Ac2O2S [P2/c, No. 13] was studied in ML-HSE06 hybrid DFT, where its estimated E_gap equals 4.08 eV.
Fe3BiC2O10 [P2_12_12_1, No. 19] was studied in ML-GW (G0W0@r2SCAN), where its estimated E_gap equals 3.21 eV.